Estimates for ideal, clean interfaces

At the ML-estimated r2SCAN+rVV10 level, the SrMg(111)/AlAs(110) interface (remark: this method failed a lab check: work of separation) shows a W_sep of 1.29 J m⁻².
At the ML-estimated r2SCAN+rVV10 level, Pm-3m TlCl(110) on I41/amd TiO2(112) shows a W_sep of 0.35 J m⁻².